The following values are all machine-learning estimates of the named functional's results, rather than calculations or measurements. Some random noise has been added.

Property: interface segregation energy (referenced to the dopant inside the semiconductor, negative if the best interface site attracts it); system: a single Zr interstitial at the boundary between Si(001) and a film of NbGe2 (remark: an idealized interface); estimated r²SCAN value: about -2.52 eV.
Modelling N substituting for Si at the plane of contact between BaGe6 and Si(110) (remark: an idealized interface) with estimated r²SCAN, one finds that the interface segregation energy is -1.76 eV.
The segregation energy that estimated r²SCAN assigns to substitutional P on the Si site at the interface of Cd on Si(111) (remark: an idealized interface) is -0.7 eV.
We report the estimated r²SCAN solute segregation energy (energy with the dopant at its preferred interface site less that with it in the semiconductor) for the Pt3In/Si(110) heterointerface hosting the Nb_i defect (remark: an idealized interface) as about -2.56 eV.
Our estimated r²SCAN estimate of the bulk-to-interface segregation energy for the TaPt2/Si(001) heterointerface hosting a substitutional Te atom (remark: an idealized interface) is -1.49 eV.
Applied to the Zr_i defect at the junction of Hf4CuSi4 and Si(001) (remark: an idealized interface), estimated r²SCAN gives the bulk-to-interface transfer energy (dopant energy at the best interface site minus that in the semiconductor) as -2.7 eV.
Estimated r²SCAN dopant segregation energy (positive if the dopant prefers the semiconductor interior to every interface site) for Mn at an interstitial site in the interfacial region of V3Ge/SiGe(001) (remark: an idealized interface): about -2.57 eV.
For Cr at an interstitial site at the buried interface of NiGa (CsCl type)-covered SiGe(001) (remark: an idealized interface), the segregation energy per atom (most stable interface position minus a position inside the semiconductor) at the estimated r²SCAN level of theory is -2.19 eV.
Within estimated r²SCAN, the interfacial dopant segregation energy for the Na (bcc)/Si(110) interface with substitutional Sb (remark: an idealized interface) comes to -1.7 eV.
We report the estimated r²SCAN bulk-to-interface transfer energy (dopant energy at the best interface site minus that in the semiconductor) for the PdSi/Ge(001) heterointerface hosting interstitial W (remark: an idealized interface) as -2.07 eV.
Here the segregation energy (minimum dopant energy over interface sites minus its energy within the semiconductor) for the Zn_Si substitutional defect at the plane of contact between Hf2Au and SiGe(110) (remark: an idealized interface) is given by estimated r²SCAN as -1.4 eV.
With estimated r²SCAN, the interface segregation energy (referenced to the dopant inside the semiconductor, negative if the best interface site attracts it) for an extra F atom between lattice sites at the interface of SiGe(001) with an overlayer of C49-TiSi2 (C49) (remark: an idealized interface) is -1.5 eV.
In this work, the interfacial dopant segregation energy for P occupying one Si site at the junction of Zr3Ga2 and Si(001) (remark: an idealized interface) at the estimated r²SCAN level is -0.53 eV.
